Learned estimates of DFT results for possibly hypothetical materials (not calculations):

Calculations on Na2ScPuS4 (#10) with ML-r2SCAN and r2SCAN+rVV10 yield a high-frequency dielectric constant of 5.7.
With ML-r²SCAN, we obtain for C8H5F (P21) a high-frequency dielectric constant of 3.1.
Calculations on RbTeIr3O2F16 (#2) with ML-r²SCAN yield an electronic dielectric permittivity εel (r2SCAN meta-GGA) of 3.1.
Calculations on Sr4AlTaO8 (#65) with ML-HSE06 yield a high-frequency dielectric constant of 3.6.
Calculations on Cu(C4H4N2)(SCN) (#4) with ML-HSE06 yield a high-frequency dielectric constant of 3.4.
With ML-HSE06, we obtain for Mg2Ta3MnZn2N9 (C2/c) a high-frequency dielectric constant of 9.
Calculations on CoTi2V2O8 (#1) with ML-PBEsol+U, on the structure from r2SCAN+U yield a high-frequency dielectric constant of 9.
With ML-r²SCAN, we obtain for Be19SiN10S2 (P63/mmc) a high-frequency dielectric constant of 5.6.
With ML-HSE06, we obtain for BaLaNbInSi2O10 (P-1) a high-frequency dielectric constant of 3.6.
With ML-r²SCAN, we obtain for InSbS4 (#5) an electronic dielectric permittivity εel (r2SCAN meta-GGA) of 7.0.
Calculations on monoclinic La2CoMnO6 with ML-r2SCAN+U and HSE06 yield a high-frequency dielectric constant of 5.8.
With ML-r2SCAN and r2SCAN+rVV10, we obtain for VP3O9 (#63) a high-frequency dielectric constant of 2.8.
Calculations on Ba2HfTe2S2 (I4/mmm) with ML-HSE06 yield a high-frequency dielectric constant of 7.4.
With ML-r²SCAN, we obtain for BaGe2NbN5 (#14) an electronic dielectric permittivity εel (r2SCAN meta-GGA) of 5.7.
Calculations on HgCS3 (#166) with ML-HSE06 yield a high-frequency dielectric constant of 5.5.
Calculations on KLaGeS4 (#4) with ML-HSE06 yield a high-frequency dielectric constant of 4.4.
With ML-r²SCAN, we obtain for Ag2ZnSiSe4 (#7) an electronic dielectric permittivity εel (r2SCAN meta-GGA) of 6.8.
Calculations on Mg3Ta6O11 (#164) with ML-r²SCAN yield an electronic dielectric permittivity εel (r2SCAN meta-GGA) of 6.6.
With ML-r²SCAN, we obtain for Ac6MgGe2S14 (#143) a high-frequency dielectric constant of 5.9.
With ML-PBEsol+U, we obtain for RbMn(PO4)2 (#2) a high-frequency dielectric constant of 5.2.
Calculations on PdSb2F12 (#2) with ML-HSE06 yield a high-frequency dielectric constant of 2.3.
Calculations on Ba3Sn2O5S2 (I4/mmm) with ML-r²SCAN yield an electronic dielectric permittivity εel (r2SCAN meta-GGA) of 4.9.
Calculations on BiHgSbS4 (C2/m) with ML-r²SCAN yield a high-frequency dielectric constant of 10.
With ML-r²SCAN, we obtain for Nd2Mg2BeTe6 (#5) an electronic dielectric permittivity εel (r2SCAN meta-GGA) of 8.
Calculations on BaRuO4 (#88) with ML-PBEsol+U yield a high-frequency dielectric constant of 4.4.
Calculations on CaCd2F6 (#2) with ML-r2SCAN+rVV10 and HSE06 yield a high-frequency dielectric constant of 2.4.
Calculations on GdMoO4 (#65) with ML-HSE06 yield a high-frequency dielectric constant of 5.0.
With ML-HSE06, we obtain for La3MoO7 (P212121) a high-frequency dielectric constant of 4.6.
Calculations on BiInTe3 (#11) with ML-r2SCAN and r2SCAN+rVV10 yield a high-frequency dielectric constant of 13.
With ML-r²SCAN, we obtain for AgTeO4 (#9) an electronic dielectric permittivity εel (r2SCAN meta-GGA) of 7.9.
With ML-r²SCAN, we obtain for ordered MgSi0.75Ge0.25Se3 (#4) an electronic dielectric permittivity εel (r2SCAN meta-GGA) of 5.4.
With ML-HSE06, we obtain for Sn3Mo8PbO16 (Pmmn) a high-frequency dielectric constant of 7.3.